Estimated by a model fitted to DFT

Calculations on Fe(110) on a rock salt-structured TaC(001) substrate with ML-estimated r2SCAN+rVV10 (remark: this method has passed no lab check, and failed one on pairs that react) yield a reversible work per unit area to separate the interface into two free surfaces of 3.38 J m-2.
With ML-estimated r2SCAN+rVV10, we obtain for YRh2(110) [Fd-3m]/InTaO4(010) [P2/c] (remark: this method failed a lab check: work of separation) a work per unit area to separate the interface into two free surfaces of 2.24 J m-2.
With ML-estimated r2SCAN+rVV10, we obtain for Ir3Ge7(110) [Im-3m]/CdSe(11-20) [P63mc] (remark: this method failed a lab check: work of separation) a work per unit area to separate the interface into two free surfaces of 0.94 J m-2.
Calculations on WO3(001) [P4/nmm]/CaTiO3(001) [Pnma] with ML-estimated r2SCAN+rVV10 yield a work per unit area to separate the interface into two free surfaces of 0.94 J m-2.
With ML-estimated r2SCAN+rVV10, we obtain for I4/mcm CuAl2(110) on P63/mmc Hf(10-10) a work per unit area to separate the interface into two free surfaces of 3.34 J m-2.
With ML-estimated r2SCAN+rVV10, we obtain for Ta5B6(010) [Cmmm]/PtS(110) [P42/mmc] (remark: this method failed a lab check: work of separation) a work per unit area to separate the interface into two free surfaces of 2.67 J m-2.
Calculations on HfH2(101) [I4/mmm]/AgCd2GaS4(110) [Pmn21] with ML-estimated r2SCAN+rVV10 (remark: this method failed a lab check: work of separation) yield a work per unit area to separate the interface into two free surfaces of 0.92 J m-2.
Calculations on LaSb5O12(10-14) [R-3m]/SrMoO4(101) [I41/a] with ML-estimated r2SCAN+rVV10 yield a work per unit area to separate the interface into two free surfaces of 0.53 J m-2.
With ML-estimated r2SCAN+rVV10, we obtain for AuZn(111) [Pm-3m]/MoSe2(0001) [P63/mmc] (remark: this method failed a lab check: work of separation) a work per unit area to separate the interface into two free surfaces of 0.65 J m-2.
With ML-estimated r2SCAN+rVV10, we obtain for Rh(100) [Fm-3m]/MoO2(100) [P21/c] a work per unit area to separate the interface into two free surfaces of 2.17 J m-2.
Calculations on Cu2GeSe3(010) [Cc]/LiZnP(110) [F-43m] with ML-estimated r2SCAN+rVV10 yield a work per unit area to separate the interface into two free surfaces of 1.4 J m-2.
With ML-estimated r2SCAN+rVV10, we obtain for PdHg(101) [P4/mmm]/Li3PO4(100) [Pnma] (remark: this method failed a lab check: work of separation) a work per unit area to separate the interface into two free surfaces of 0.54 J m-2.
With ML-estimated r2SCAN+rVV10, we obtain for P63/mmc ScAl3C3(0001) on R-3m KDyS2(0001) a work per unit area to separate the interface into two free surfaces of 0.94 J m-2.
With ML-estimated r2SCAN+rVV10, we obtain for Cs(110) [Im-3m]/Ti3SiC2(0001) [P63/mmc] a work per unit area to separate the interface into two free surfaces of 1.14 J m-2.
Calculations on Au(110) [Fm-3m]/Mg(10-10) [P63/mmc] with ML-estimated r2SCAN+rVV10 yield a work per unit area to separate the interface into two free surfaces of 2.76 J m-2.
Calculations on ZrMo2(110) [Fd-3m]/CdSe(110) [F-43m] with ML-estimated r2SCAN+rVV10 (remark: this method failed a lab check: work of separation) yield a work per unit area to separate the interface into two free surfaces of 2.26 J m-2.